Estimates, from a fitted model

ML-estimated band gap [eV]:
RhBiO3 1.03
Bi2Se2.85S0.15 0.53
AgDySe2 1.76
FeGa2.5Al0.5 [P42/mnm] 0.36
RbGe2P2Br11 2.71
MgAs2 1.58
Zn5B3W2O11F9 4.43
CsHoHgSe3 2.47